Approximate values: calculated results with some random noise added.

The approximate PBE0 (+/2+) CTL above the VBM for a nearest-neighbor H_i–O_i pair in monoclinic HfO2 is 0.6 eV.
Result for a nearest-neighbor C_N–H_i pair in w-AlN, approximate HSE06 level, (2-/0) CTL above the VBM: 4.41 eV.
Approximate PBE0 (0/+) CTL above the VBM for a nearest-neighbor F_i–H_i pair in fluorite CaF2: 0.4 eV.
Approximate PBE0 | a nearest-neighbor Ti_Hf–V_Hf pair in m-HfO2 (remark: the host may rearrange around Ti_Hf–v_Hf(-1); the host may rearrange around Ti_Hf–v_Hf(-2); Ti_Hf–v_Hf can rearrange into a lower defect) | (2-/-) CTL above the VBM | 2.1 eV
Applied to a nearest-neighbor O_As–V_Ga pair in zinc-blende GaAs, approximate r²SCAN gives the (-/0) CTL above the VBM as about 0.51 eV.
Based on approximate r²SCAN, the (3-/2-) CTL above the VBM for a V_Si center in alpha-quartz SiO2 (P3221, #154) (remark: the host may rearrange around v_Si(-2); v_Si(-3) may not be converged) is estimated at 4.36 eV.
In the approximate HSE06 description of a nearest-neighbor Hf_Al–V_O pair in theta-Al2O3 (C2/m, #12) (remark: Hf_Al–v_O(+3) has rearranged away from the named sites), the (+/3+) CTL above the VBM is 2.8 eV.
Our approximate HSE06 estimate of the (4-/2-) CTL above the VBM for Ba on Hf's site next to Mg on Hf's site in monoclinic HfO2 (P21/c) (remark: the host may rearrange around Ba_Hf–Mg_Hf(-2)) is about 2.63 eV.
Based on approximate PBE0, the (0/+) CTL above the VBM for a nearest-neighbor Ge_Al–V_N pair in 2H-AlN is estimated at about 3.78 eV.
Result for Cu on Zn's site next to interstitial Zn in wurtzite ZnO (P63mc) (remark: Cu_Zn–Zn_i(+2) has rearranged away from the named sites), approximate PBE0 level, (+/2+) CTL above the VBM: 0.87 eV.
For a nearest-neighbor Al_Zn–H_i pair in zinc-blende ZnS, the (0/2+) CTL above the VBM at the approximate HSE06 level of theory is about 1.56 eV.
Method: approximate HSE06; property: (0/+) CTL above the VBM; structure: a nearest-neighbor As_N–V_N pair in alpha-GaN; value: about 2.45 eV.
When Hf on Al's site next to a vacancy of Al in alpha-Al2O3 (R-3c) is treated with approximate PBE0, the (3-/2-) CTL above the VBM is 7.98 eV.
Checked the approximate r²SCAN (0/2+) CTL above the VBM for a nearest-neighbor V_P–H_i pair in zinc-blende GaP (F-43m, #216) (remark: v_P–H_i can rearrange into a lower defect) and got 0.52 eV.
Approximate PBE0 | a nearest-neighbor V_Ge–H_i pair in rutile GeO2 (P42/mnm, #136) (remark: the host may rearrange around v_Ge–H_i(0); v_Ge–H_i can rearrange into a lower defect) | (2-/0) CTL above the VBM | about 2.1 eV
